Machine-learning estimates, not calculations

{"formula": "CsCl-type PrHg (110) grown on hexagonal Ru (10-10)", "xc": "surrogate r2SCAN+rVV10", "ideal work of separation [J/m2]": 3.54}
{"formula": "fcc Cu (110) grown on tetragonal Mo5Si3 (110)", "xc": "surrogate r2SCAN+rVV10", "ideal work of separation [J/m2]": 4.08}
{"formula": "hexagonal BaAgP (0001) grown on cubic PbSe (111)", "xc": "surrogate r2SCAN+rVV10", "ideal work of separation [J/m2]": 1.67}
{"formula": "F-43m GaP(100) on R-3m CdCN2(01-12)", "xc": "surrogate r2SCAN+rVV10", "ideal work of separation [J/m2]": 0.8}
{"formula": "tetragonal Ba3TiS5 (001) grown on tetragonal BiOF (001)", "xc": "surrogate r2SCAN+rVV10", "ideal work of separation [J/m2]": 0.68}
{"formula": "P-3m1 SrMg2Bi2(0001) on F-43m BeTe(111)B", "xc": "surrogate r2SCAN+rVV10", "ideal work of separation [J/m2]": 0.97}
{"formula": "antifluorite Rh2P (111) grown on MAX-phase Ti2AlN (0001)", "xc": "surrogate r2SCAN+rVV10", "ideal work of separation [J/m2]": 4.54}
{"formula": "P63/mmc K3As(0001) on I41/amd YPO4(110)", "xc": "surrogate r2SCAN+rVV10", "ideal work of separation [J/m2]": 0.67}
{"formula": "orthorhombic Co2Si (101) grown on hexagonal C (0001)", "xc": "surrogate r2SCAN+rVV10", "ideal work of separation [J/m2]": 0.78}
{"formula": "Pnma NiGe(001) on Fm-3m NiO(100)", "xc": "surrogate r2SCAN+rVV10", "remark": "this method failed a lab check: work of separation", "ideal work of separation [J/m2]": 1.07}
{"formula": "orthorhombic Cu3Sn (001) grown on tetragonal Mo2B (001)", "xc": "surrogate r2SCAN+rVV10", "ideal work of separation [J/m2]": 3.3}
{"formula": "rhombohedral Zr3O (11-23) grown on tetragonal CuAu (101)", "xc": "surrogate r2SCAN+rVV10", "ideal work of separation [J/m2]": 3.41}
{"formula": "I41/amd Sn(110) on P-3m1 HfTe2(0001)", "xc": "surrogate r2SCAN+rVV10", "ideal work of separation [J/m2]": 0.38}
{"formula": "orthorhombic ZrSi (010) grown on cubic MgAl2O4 (100)", "xc": "surrogate r2SCAN+rVV10", "remark": "this method failed a lab check: work of separation", "ideal work of separation [J/m2]": 1.38}
{"formula": "rhombohedral PdCoO2 (01-12) grown on hexagonal MnBi (10-10)", "xc": "surrogate r2SCAN+rVV10", "ideal work of separation [J/m2]": 1.77}
{"formula": "cubic Mo3Ga (110) grown on cubic NiAl (111)", "xc": "surrogate r2SCAN+rVV10", "ideal work of separation [J/m2]": 4.52}
{"formula": "α-Pa (110) grown on TiSi2 (001) [Cmcm]", "xc": "surrogate r2SCAN+rVV10", "ideal work of separation [J/m2]": 3.45}
{"formula": "film of Au (001) on antifluorite-type Na2O (110)", "xc": "surrogate r2SCAN+rVV10", "remark": "this method failed a lab check: a work of adhesion's change between two substrates", "ideal work of separation [J/m2]": 1.12}
{"formula": "hexagonal Nb5N6 (10-10) grown on monoclinic BiVO4 (010)", "xc": "surrogate r2SCAN+rVV10", "remark": "this method failed a lab check: work of separation", "ideal work of separation [J/m2]": 2.84}
{"formula": "C2/m Nb6C5(110) on Cmcm YGe(001)", "xc": "surrogate r2SCAN+rVV10", "ideal work of separation [J/m2]": 2.64}
{"formula": "fcc Ag (100) grown on tetragonal Ti4O5 (001)", "xc": "surrogate r2SCAN+rVV10", "ideal work of separation [J/m2]": 1.44}
{"formula": "hexagonal HfB2 (10-11) grown on C15 PrMg2 (100)", "xc": "surrogate r2SCAN+rVV10", "ideal work of separation [J/m2]": 2.73}
{"formula": "cubic NiAl (111) grown on cubic BaTe (100)", "xc": "surrogate r2SCAN+rVV10", "remark": "this method failed a lab check: work of separation", "ideal work of separation [J/m2]": 1.1}
{"formula": "β′-NbRu (101) grown on orthorhombic CaSO4 (100)", "xc": "surrogate r2SCAN+rVV10", "remark": "this method failed a lab check: work of separation", "ideal work of separation [J/m2]": 0.85}
{"formula": "film of Ba (110) on rutile-type ZnF2 (110)", "xc": "surrogate r2SCAN+rVV10", "remark": "this method failed a lab check: a work of adhesion's change between two substrates", "ideal work of separation [J/m2]": 2.3}
{"formula": "orthorhombic YGe3 (010) grown on monoclinic NdS2 (010)", "xc": "surrogate r2SCAN+rVV10", "remark": "this method failed a lab check: work of separation", "ideal work of separation [J/m2]": 1.98}
{"formula": "film of Zn (0001) on TiSi-terminated Mn5Si3-type Ti5Si3 (10−11)", "xc": "surrogate r2SCAN+rVV10", "remark": "this method has passed no lab check, and failed one on pairs that react", "ideal work of separation [J/m2]": 2.43}
{"formula": "P4/mbm V3B2(100) on Pbam Bi2Al4O9(010)", "xc": "surrogate r2SCAN+rVV10", "remark": "this method failed a lab check: work of separation", "ideal work of separation [J/m2]": 2.36}
{"formula": "tetragonal AlGaAs2 (112) [zincblende (110)] grown on perovskite CaSnO3 (001)", "xc": "surrogate r2SCAN+rVV10", "ideal work of separation [J/m2]": 1.62}
{"formula": "defect chalcopyrite ZnAl2Te4 (100) grown on triclinic Nb2Se9 (010)", "xc": "surrogate r2SCAN+rVV10", "ideal work of separation [J/m2]": 0.35}
{"formula": "orthorhombic YSi (001) grown on tetragonal La2O2Te (101)", "xc": "surrogate r2SCAN+rVV10", "remark": "this method failed a lab check: work of separation", "ideal work of separation [J/m2]": 1}
{"formula": "P-62m Pd2Si(0001) on P63/mmc Ti2GaC(0001)", "xc": "surrogate r2SCAN+rVV10", "ideal work of separation [J/m2]": 4.28}